CaBr$_2$ [P$\bar{3}$m1], at T = 300 K; ML-r2SCAN+rVV10; median speed (heat carriers): 1.8 km/s